Estimated by a model fitted to DFT

ML-HSE predicts that Ta_Hf-Nb_Hf in monoclinic HfO2 [P2_1/c] has a binding energy (positive if they attract) (Nb_Hf(+1) + Ta_Hf(+1) → Nb_Hf–Ta_Hf(+2)) of -0.15 eV.